Machine-learning estimates, not calculations

At the estimated HSE06 level, the La_Ti substitutional defect in the first coordination shell of interstitial H in rutile TiO2 (space group P42/mnm) (remark: shallow levels aren't counted) shows a 0/-1 level, VBM-referenced of 3.19 eV. According to ML-predicted HSE06, a nearest-neighbor pair of a Cl atom occupying an As site and C in place of one As atom in zinc-blende GaAs has a binding energy when E_F lies at the valence band's top of 0.6 eV. According to estimated HSE06, In occupying one Hf site in the first coordination shell of the Ag-on-Hf substitution in monoclinic HfO2 has a binding energy (positive if they attract) (Ag_Hf(+1) + In_Hf(0) → Ag_Hf–In_Hf(+1)) of 0.65 eV. According to ML-predicted HSE06, the +1 state of N_int in hafnon, HfSiO4 has a migration energy of 1.86 eV. According to estimated r2SCAN, the +2 state of the interstitial Mn atom in AlN (space group P63mc) (wurtzite) has a rate-limiting migration barrier of 2.08 eV. According to ML-predicted HSE06, Te on O's site next to interstitial Na in α-quartz SiO2 (remark: shallow levels aren't counted) has a transition level above valence band (+3/+1) of 0.52 eV. According to ML-estimated HSE06, Mo on La's site next to interstitial N in A-La2O3 has a binding energy (positive if they attract) (Mo_La(+3) + N_i(+3) → Mo_La–N_i(+6)) of -0.38 eV. According to ML-HSE06, Cd on the Ge sublattice immediately neighbouring one Ba atom in place of a host Ge atom in alpha-quartz GeO2 (remark: shallow levels aren't counted) has a transition level above valence band (0/-1) of 2.72 eV. At the ML-HSE06 level, Be on Zr's site next to Si on Zr's site in m-ZrO2 shows a binding energy (positive if they attract) (Be_Zr(0) + Si_Zr(0) → Be_Zr–Si_Zr(0)) of 1.12 eV. According to ML-estimated HSE06, the nearest-neighbour configuration of a single Al atom replacing Ge and Zn on the Ge sublattice in germanium has a binding energy (positive if they attract) (Al_Ge(-1) + Zn_Ge(-2) + h⁺ → Al_Ge–Zn_Ge(-2)) of -0.41 eV. According to ML-r2SCAN, Lu migration by the interstitial mechanism in In2O3 (space group Ia-3) (bixbyite, charge +3) has a long-range migration barrier of 1.81 eV. According to ML-predicted HSE06, Cu interstitial in charge state +2 in HfZrO4 (space group Pc) (ordered ferroelectric) has a long-range migration barrier of 1.72 eV. According to ML-estimated HSE06, one Li atom in place of a host B atom and the Mg-on-B substitution on neighbouring sites in BN (space group F-43m) has an association energy for Li_B(-2) + Mg_B(-1) → Li_B–Mg_B(-3) of -1.56 eV. According to ML-predicted HSE06, Br occupying one O site paired with Y substituting for Al at nearest-neighbour distance in alpha-Al2O3 has a pair binding energy at total charge +2 of 0.46 eV. According to estimated HSE06, vacancy-assisted Fe on Mg sites (with V_Mg) carrying total charge -2 in MgO (rock-salt) has a long-range migration barrier of 1.94 eV. At the ML-HSE06 level, a complex of substitutional Be on the C sublattice and a Ti_C substitution in 4H-SiC (remark: shallow levels aren't counted) shows a ε(0/-1) above the valence band maximum of 1.54 eV. According to estimated HSE06, the 1NN complex of Zr on the Cu sublattice with a single Na interstitial in cuprite Cu2O (remark: shallow levels aren't counted) has a ε(+2/+1) above the valence band maximum of 1.09 eV. At the estimated HSE06 level, the Co_i-Si_i complex in silicon (remark: shallow levels aren't counted) shows a transition level above valence band (0/-1) of 0.95 eV. At the ML-estimated r2SCAN level, substitutional Y on the Cd sublattice diffusing with a Cd vacancy [-1] in CdTe (space group F-43m) (zinc-blende) shows a rate-limiting migration barrier of 1.28 eV. At the ML-r2SCAN level, indium migration by the vacancy mechanism in Rh (space group Fm-3m) (fcc, on Rh's site, paired with a vacancy of Rh) shows a migration barrier of 1.99 eV. At the ML-predicted HSE06 level, the Au_C substitutional defect next to interstitial N in C (space group Fd-3m) shows a binding energy (positive if they attract) (Au_C(-1) + N_i(-1) → Au_C–N_i(-2)) of 2.34 eV. At the ML-predicted r2SCAN level, C migration by the interstitial mechanism in InP (space group F-43m) (zinc-blende, charge -2) shows a hopping barrier for long-range diffusion of 1.21 eV. According to ML-estimated HSE06, a complex of the Ni-on-Ga substitution and S occupying one O site at nearest-neighbour separation in β-Ga2O3 has a complex binding energy with E_F at the conduction band's bottom of 0.27 eV. At the estimated HSE06 level, a single As atom replacing B with the Sc_B substitutional defect as its nearest neighbour in zinc-blende BAs shows a complex binding energy, As_B(+2) + Sc_B(0) → As_B–Sc_B(+2) of 0.07 eV.